Formula	Functional	Remark	Estimated band gap energy by the Tauc method [eV]
amorphous ZrSiPOx (Zr:Si:P = 51:39:10)	ML-r2SCAN with HSE06's shift	a learned potential made the glass; this method failed a lab check	5.55
amorphous Ta-Ba-Mg-O-N (cation ratio Ta:Ba:Mg = 69:26:5, N/(N+O) = 0.26)	ML-r2SCAN with HSE06's shift	a learned potential made the glass; this method failed a lab check	3.72
amorphous B-K-O-N (cation ratio B:K = 56:44, N/(N+O) = 0.3)	ML-r2SCAN with HSE06's shift	a learned potential made the glass; this method failed a lab check	4.74
amorphous TeLaAlOx (Te:La:Al = 62:33:5)	ML-r2SCAN with HSE06's shift	a learned potential made the glass; this method failed a lab check	3.80
amorphous gallium lanthanum oxide (La/(Ga+La) = 0.4)	ML-r2SCAN with HSE06's shift	a learned potential made the glass; this method failed a lab check	4.50
amorphous Ge34S10Se56	ML-r2SCAN with HSE06's shift	a learned potential made the glass; this method failed a lab check	1.54
amorphous AlHfBSrOx (Al:Hf:B:Sr = 53:20:17:10)	ML-r2SCAN with HSE06's shift	a learned potential made the glass; this method failed a lab check	6.01
amorphous P–Te–S (29 at.% P, 25 at.% Te and 46 at.% S)	ML-r2SCAN with HSE06's shift	a learned potential made the glass; this method failed a lab check	1.29
amorphous Zr-Y-O-N (cation ratio Zr:Y = 57:43, N/(N+O) = 0.2)	ML-r2SCAN with HSE06's shift	a learned potential made the glass; this method failed a lab check	3.67
amorphous Si54Al27Y19 oxynitride with 32% N	ML-r2SCAN with HSE06's shift	a learned potential made the glass; this method failed a lab check	5.00
amorphous HfLaSrGeOx (Hf:La:Sr:Ge = 70:18:7:5)	ML-r2SCAN with HSE06's shift	a learned potential made the glass; this method failed a lab check	5.48
amorphous Ta51Ge30Ti19 oxide	ML-r2SCAN with HSE06's shift	a learned potential made the glass; this method failed a lab check	4.56
amorphous Y-Sr-O-N (cation ratio Y:Sr = 89:11, N/(N+O) = 0.26)	ML-r2SCAN with HSE06's shift	a learned potential made the glass; this method failed a lab check	3.17
amorphous CaHfOx (Ca:Hf = 51:49)	ML-r2SCAN with HSE06's shift	a learned potential made the glass; this method failed a lab check	5.47
amorphous Si82Ir18 oxynitride with 43% N	ML-r2SCAN with HSE06's shift	a learned potential made the glass; this method failed a lab check	3.98
amorphous Hf-Al-O-N (cation ratio Hf:Al = 82:18, N/(N+O) = 0.38)	ML-r2SCAN with HSE06's shift	a learned potential made the glass; this method failed a lab check	3.58
amorphous B-Si-Nb-O-N (cation ratio B:Si:Nb = 43:31:26, N/(N+O) = 0.41)	ML-r2SCAN with HSE06's shift	a learned potential made the glass; this method failed a lab check	3.42
amorphous SiAlScOx (Si:Al:Sc = 70:19:11)	ML-r2SCAN with HSE06's shift	a learned potential made the glass; this method failed a lab check	6.32
amorphous AlTiGeHfOx (Al:Ti:Ge:Hf = 59:26:9:6)	ML-r2SCAN with HSE06's shift	a learned potential made the glass; this method failed a lab check	4.39
amorphous ZrPBOx (Zr:P:B = 43:36:21)	ML-r2SCAN with HSE06's shift	a learned potential made the glass; this method failed a lab check	5.61
amorphous SiTaCaOx (Si:Ta:Ca = 75:13:12)	ML-r2SCAN with HSE06's shift	a learned potential made the glass; this method failed a lab check	5.54
amorphous Zn40Ti35Ta25 oxide	ML-r2SCAN with HSE06's shift	a learned potential made the glass; this method failed a lab check	4.25
amorphous BaLaScOx (Ba:La:Sc = 63:29:8)	ML-r2SCAN with HSE06's shift	a learned potential made the glass; this method failed a lab check	4.00
amorphous Ge–Sb–Te (24 at.% Ge, 12 at.% Sb and 64 at.% Te)	ML-r2SCAN with HSE06's shift	a learned potential made the glass; this method failed a lab check	0.52